At the ML-r2SCAN level, CoIrSnTa in No. 216 shows a bare intraband plasma frequency ħω_p of 2.0 eV.